Calculated results with some random noise added

[approximate HSE06 hybrid DFT] Si, fluorine–gold complex (F_i–Au_Si): (+/2+) defect level above the top of the valence band = 0.23 eV
[approximate HSE06 hybrid DFT] 4H-SiC [No. 186], phosphorus–carbon complex (P_Si–C_Si): pair binding energy (isolated defects minus complex) for (C_Si–P_Si)^{+} formed from C_Si^{0} + P_Si^{+} = -0.11 eV